Estimates for ideal, clean interfaces

compound  functional  remark  result
Na(111) on a Rh(111) substrate  ML-predicted r²SCAN+rVV10  -  separation work 1.73 J m⁻²
NbRu(101) on a NdNbO4(010) substrate  ML-predicted r²SCAN+rVV10  this method failed a lab check: work of separation  separation work 1.9 J m⁻²
CoSi(111) on a BaCO3(001) substrate  ML-predicted r²SCAN+rVV10  this method failed a lab check: work of separation  separation work 0.58 J m⁻²
CuAl2(211) on a VIr3(100) substrate  ML-predicted r²SCAN+rVV10  -  separation work 5.17 J m⁻²
Co2Al9(001) on a MgO(100) substrate  ML-predicted r²SCAN+rVV10  this method failed a lab check: work of separation  separation work 1.31 J m⁻²
TbHg(100) on a VRh3(100) substrate  ML-predicted r²SCAN+rVV10  -  separation work 4.05 J m⁻²
HfB2(0001) on a Re(10-10) substrate  ML-predicted r²SCAN+rVV10  -  separation work 5.41 J m⁻²
CaCrO4(100) on a Li3Sb(110) substrate  ML-predicted r²SCAN+rVV10  -  separation work 1.45 J m⁻²
R32 Ni3Se2(10-11) on P63/mmc PtSb(10-11)  ML-predicted r²SCAN+rVV10  -  separation work 1.42 J m⁻²
Im-3m Fe(110) on Fd-3m ZrW2(111)  ML-predicted r²SCAN+rVV10  -  separation work 5.41 J m⁻²
NiSb2(010) on a KYS2(0001) substrate  ML-predicted r²SCAN+rVV10  this method failed a lab check: work of separation  separation work 0.31 J m⁻²
WC(11-20) on an Al(111) substrate  ML-predicted r²SCAN+rVV10  -  separation work 4.03 J m⁻²
ThRh3(110) on a Cr3C2(101) substrate  ML-predicted r²SCAN+rVV10  -  separation work 4.63 J m⁻²
Fm-3m VH2(110) on Cmcm YGe(111)  ML-predicted r²SCAN+rVV10  -  separation work 1.95 J m⁻²
Ti3SiC2(0001) on a Bi2S3(100) substrate  ML-predicted r²SCAN+rVV10  this method failed a lab check: work of separation  separation work 3.14 J m⁻²
Pt(111)/K-ended cubic perovskite-structured KMgF3(001)  ML-predicted r²SCAN+rVV10  this method failed a lab check: a work of adhesion's change between two substrates  ideal work of separation (W_sep) 0.38 J m⁻²
rhombohedral Ga2O3(01-12) on a NdBO3(100) substrate  ML-predicted r²SCAN+rVV10  -  separation work 1.54 J m⁻²
P-31c Ti6O(0001) on Pm-3m YPd3(111)  ML-predicted r²SCAN+rVV10  -  separation work 4.22 J m⁻²
Rh2P(111) on a Ti(0001) substrate  ML-predicted r²SCAN+rVV10  -  separation work 4.47 J m⁻²
PtSe2(0001) on a TiSb2(101) substrate  ML-predicted r²SCAN+rVV10  -  separation work 0.72 J m⁻²
Fm-3m Cu(110) on P63/mmc Ru(10-11)  ML-predicted r²SCAN+rVV10  -  separation work 3.83 J m⁻²
cubic C(110) on a CuGaO2(01-12) substrate  ML-predicted r²SCAN+rVV10  -  separation work 1.84 J m⁻²
Pm-3m CoAl(110) on Fm-3m RbF(100)  ML-predicted r²SCAN+rVV10  this method failed a lab check: work of separation  separation work 0.42 J m⁻²
TiO(201) on a Mo2N(001) substrate  ML-predicted r²SCAN+rVV10  -  separation work 3.19 J m⁻²
Ta(110) on a PaIr3(100) substrate  ML-predicted r²SCAN+rVV10  -  separation work 5.85 J m⁻²
P41212 Ti5Si4(101) on Pm-3n V3Si(100)  ML-predicted r²SCAN+rVV10  -  separation work 4.13 J m⁻²
Mg2Ge(110) on a HfSiO4(101) substrate  ML-predicted r²SCAN+rVV10  -  separation work 1.56 J m⁻²
Yb(100) on a CrB(010) substrate  ML-predicted r²SCAN+rVV10  -  separation work 2.69 J m⁻²
hexagonal Co(10-10) on a MgPdF6(01-12) substrate  ML-predicted r²SCAN+rVV10  this method failed a lab check: work of separation  separation work 1.84 J m⁻²
TaAs(001) on a Nb3B2(110) substrate  ML-predicted r²SCAN+rVV10  -  separation work 5.48 J m⁻²
BaMg2As2(0001) on a TlBiS2(10-11) substrate  ML-predicted r²SCAN+rVV10  -  separation work 0.64 J m⁻²
ThCl4(100) on a Se(10-10) substrate  ML-predicted r²SCAN+rVV10  -  separation work 0.16 J m⁻²